Approximate values from a learned model for real and hypothetical materials.

- Fm-3m BaF2(110) on Fm-3m BaF2(111): ML-r2SCAN+rVV10 (remark: this method failed a lab check) interfacial work of separation 0.54 J/m2
- Er3Si5 on CdTe(110): ML-r2SCAN meta-GGA interfacial energy γ -0.04 J/m2